Surrogate-model predictions:

With ML-DFT (r2SCAN), we obtain for a neutral Al-site vacancy in AlCu2CaS4 [I-42m] (Al-rich chemical potentials) a formation energy of 4.5 eV.
With ML-DFT (r2SCAN), we obtain for a neutral Nb vacancy in ZrNbAs [Pnma] (Nb-rich) a formation energy of 1.8 eV.
Calculations on a neutral Ge-site vacancy in Ta2GePd3 [Pmm2] (Ge-rich chemical potentials) with ML-DFT (r2SCAN) yield a formation energy of 2.4 eV.
Calculations on a neutral S-site vacancy in Ti5O4S [Immm] (S-rich chemical potentials) with ML-DFT (r2SCAN) yield a formation energy of 3.3 eV.
Calculations on a neutral Sr-site vacancy in ZnIr3Sr3 [Cmcm] (Sr-rich chemical potentials) with ML-DFT (r2SCAN) yield a formation energy of 2.3 eV.
Calculations on a neutral Si-site vacancy in VSiO9P2 [P4/ncc] (Si-rich chemical potentials) with ML-r2SCAN+U yield a formation energy of 12.5 eV.
With ML-DFT (r2SCAN), we obtain for a neutral Al-site vacancy in Al20Ti2Pr [Fd-3m] (Al-rich chemical potentials) a formation energy of 0.6 eV.
With ML-r2SCAN+rVV10, we obtain for a neutral Cu vacancy in AgCuAl2S4 [I-4] (Cu-rich) a formation energy of 0.7 eV.
Calculations on a neutral Ga vacancy in Fe9Ga [P4/mmm] (Ga-rich) with ML-DFT (r2SCAN) yield a formation energy of 2.3 eV.
With ML-r2SCAN+rVV10, we obtain for a neutral Se-site vacancy in Ag3SbSe3 [P213] (Se-rich chemical potentials) a formation energy of 1.6 eV.
Calculations on a neutral Al-site vacancy in O2Al [Cmcm] (Al-rich chemical potentials) with ML-DFT (r2SCAN) yield a formation energy of 12.4 eV.
Calculations on a neutral Ni-site vacancy in NiSi [P213] (Ni-rich chemical potentials) with ML-DFT (r2SCAN) yield a formation energy of 0.5 eV.
Calculations on a neutral N-site vacancy in Y12Si24N43 [Cmm2] (N-rich chemical potentials) with ML-DFT (r2SCAN) yield a formation energy of 3.1 eV.
Calculations on a neutral La vacancy in La3Er8In8Rh5 [P-1] (La-rich) with ML-DFT (r2SCAN) yield a formation energy of 2.9 eV.
With ML-DFT (r2SCAN), we obtain for a neutral Ti-site vacancy in Ir3Ti2Mg [P4/mmm] (Ti-rich chemical potentials) a formation energy of 2.7 eV.
With ML-DFT (r2SCAN), we obtain for a neutral O vacancy in YAgO2 [P63/mmc] (O-rich) a formation energy of 4.7 eV.